Machine-learning estimates, not calculations

We ran surrogate r2SCAN+rVV10 on Sr (111) on a Ga$_2$O$_3$ (11−20) (corundum type) substrate (remark: this method failed a lab check: a work of adhesion's change between two substrates) and found that its work of separation is 2.41 J/m². When chalcopyrite ZnSnSb$_2$ (110)/cubic SrS (100) is calculated with surrogate r2SCAN+rVV10, the work of separation is 0.41 J/m². We ran surrogate r2SCAN+rVV10 on orthorhombic Ir$_2$Si (001)/trigonal Ta$_2$C (10-10) and found that its work of separation is 5.48 J/m². When cubic YPt$_3$ (110)/tetragonal CuInS$_2$ (110) is calculated with surrogate r2SCAN+rVV10 (remark: this method failed a lab check: work of separation), the work of separation is 2.38 J/m². When hexagonal Sc$_5$Ge$_3$ (0001)/tetragonal Ga$_2$Te$_5$ (100) is calculated with surrogate r2SCAN+rVV10 (remark: this method failed a lab check: work of separation), the work of separation is 2.51 J/m². We ran surrogate r2SCAN+rVV10 on orthorhombic Pt$_2$Ge$_3$ (100)/cubic GaSb (110) (remark: this method failed a lab check: work of separation) and found that its work of separation is 1.63 J/m². We ran surrogate r2SCAN+rVV10 on cubic C (110)/monoclinic Cu$_2$SiS$_3$ (010) and found that its work of separation is 1.85 J/m². When cubic LaRu$_2$ (110)/orthorhombic BaPd (010) is calculated with surrogate r2SCAN+rVV10, the work of separation is 1.75 J/m². When α-Ti$_3$SiC$_2$ (10-12)/hexagonal Hf (10-10) is calculated with surrogate r2SCAN+rVV10, the work of separation is 3.99 J/m². When cubic TiRu (100)/foordite SnNb$_2$O$_6$ (001) is calculated with surrogate r2SCAN+rVV10 (remark: this method failed a lab check: work of separation), the work of separation is 2.91 J/m². We ran surrogate r2SCAN+rVV10 on In (101) on a M′-fergusonite-structured YTaO$_4$ (010) substrate (remark: this method failed a lab check: a work of adhesion's change between two substrates) and found that its work of separation is 0.44 J/m². When C15 PrMg$_2$ (110)/tetragonal Ba$_2$Nb$_5$O$_9$ (001) is calculated with surrogate r2SCAN+rVV10, the work of separation is 1.91 J/m². When C15 YNi$_2$ (100)/cubic AuZn (110) is calculated with surrogate r2SCAN+rVV10, the work of separation is 2.93 J/m². We ran surrogate r2SCAN+rVV10 on cubic MgRh$_2$O$_4$ (100)/rhombohedral CuRhO$_2$ (01-12) and found that its work of separation is 2.16 J/m². We ran surrogate r2SCAN+rVV10 on hexagonal Pd$_2$Si (11-21)/cubic SrHg (111) and found that its work of separation is 1.89 J/m². When tetragonal V$_3$B$_2$ (110)/fcc Au (110) is calculated with surrogate r2SCAN+rVV10, the work of separation is 4.41 J/m². We ran surrogate r2SCAN+rVV10 on cubic Laves phase PrPt$_2$ (111)/InSe (0001) [P6$_3$/mmc] (remark: this method failed a lab check: work of separation) and found that its work of separation is 1.25 J/m². When orthorhombic Ca$_2$SiO$_4$ (100)/perovskite KMgH$_3$ (110) is calculated with surrogate r2SCAN+rVV10, the work of separation is 0.77 J/m². We ran surrogate r2SCAN+rVV10 on Pnma PtSi(100) on Fm-3m Co2MnSi(110) and found that its work of separation is 3.23 J/m². We ran surrogate r2SCAN+rVV10 on rock-salt NaI (100)/tetragonal NiF$_2$ (100) and found that its work of separation is 0.54 J/m². When orthorhombic TiGe$_2$ (010)/zinc-blende AlSb (111)A is calculated with surrogate r2SCAN+rVV10 (remark: this method failed a lab check: work of separation), the work of separation is 1.29 J/m². When I4/mmm NbGa3(001) on P63/mmc La(0001) is calculated with surrogate r2SCAN+rVV10, the work of separation is 2.64 J/m². We ran surrogate r2SCAN+rVV10 on Pm-3m LaMg(100) on Fm-3m SrF2(110) (remark: this method failed a lab check: work of separation) and found that its work of separation is 0.89 J/m². When body-centered tetragonal In (001)/orthorhombic Cu$_2$GeTe$_3$ (121) is calculated with surrogate r2SCAN+rVV10, the work of separation is 0.91 J/m².